Ru3 Sc1 (110) [No. 129]
functional: ML-r²SCAN
r²SCAN ΔE_ads(H): -1.01 eV

Er1 Ga1 Ni1 (011̄2) [No. 166]
functional: ML-RPBE
RPBE E_ad(COOH): -1.78 eV

Au1 Pt1 (001) [No. 129]
functional: ML-r²SCAN
r²SCAN ΔE_ads(H): -0.03 eV

Bi1 N3 Rh2 (100) [No. 36]
functional: an ML model of the study of adsorption in HSE06+D4 (starting from r2SCAN+rVV10's structures)
S* adsorption energy ΔE_ads (hybrid DFT, HSE06+D4): -0.60 eV

Fe1 Nb3 Se8 (0001) [No. 164]
functional: ML-RPBE
RPBE E_ad(OH): 1.17 eV

Fe15 Ir1 (110) [No. 221]
functional: ML-BEEF-vdW, on RPBE's structures
E_ads(O) from BEEF-vdW: -1.04 eV

Gd1 Ir4 Si4 (001) [No. 86]
functional: ML-r²SCAN
r²SCAN ΔE_ads(S): -2.07 eV

Ag2 In9 Y3 (011) [No. 71]
functional: an ML model of the study of adsorption in HSE06+D4 (starting from r2SCAN's structures)
Cl* adsorption energy ΔE_ads (hybrid DFT, HSE06+D4): -2.02 eV

HfMo6S8 [P1], (100) surface
functional: ML-RPBE
RPBE E_ad(OH): -0.65 eV

Ta2Sn3BiB [P-3m1], (0001) surface
functional: ML-r²SCAN
r2SCAN E_ad(OOH): 4.24 eV

Al9 Au8 Os1 Rh7 Y2 (010) [No. 44]
functional: ML-RPBE
H adsorption energy (RPBE): -0.26 eV

Ca2Pd3Ag [P63/mmc], (10-13) surface
functional: ML-RPBE
S adsorption energy (RPBE): -2.01 eV

Be2 O12 Rb1 Ru3 (100) [No. 2]
functional: ML-RPBE
C adsorption energy (RPBE): 3.29 eV

CoPdSb [P4/nmm], (100) surface
functional: ML-RPBE
H adsorption energy (RPBE): -0.24 eV

Al4 Ta1 V1 Zr1 (100) [No. 139]
functional: ML-RPBE
S adsorption energy (RPBE): -2.65 eV

CsCu2Se2 [I4/mmm], (101) surface
functional: ML-RPBE
O adsorption energy (RPBE): 1.76 eV